RuMnCr2 (P4mm, tetragonal) | ML-r2SCAN meta-GGA | reflectivity at 450 nm 55.8 %
Sr2PtCu3 (Pmm2) | ML-r2SCAN meta-GGA | reflectivity at 450 nm 46.0 %
Al2MnIn6 (Immm, orthorhombic) | ML-r2SCAN meta-GGA | reflectivity at 450 nm 75.9 %
Hf4AlC3 (P63/mmc) | ML-r2SCAN meta-GGA | reflectivity at 450 nm 44.6 %
V2B (I4/mcm, tetragonal) | ML-r2SCAN meta-GGA | reflectivity at 450 nm 54.9 %
Zn12Pt6Ba (R-3m, rhombohedral) | ML-r2SCAN meta-GGA | reflectivity at 450 nm 51.3 %
Cu8V2Cr (C2/m, monoclinic) | ML-r2SCAN meta-GGA | reflectivity at 450 nm 54.3 %
Ga8RhLa2 (P4/mmm, tetragonal) | ML-r2SCAN meta-GGA | reflectivity at 450 nm 64.9 %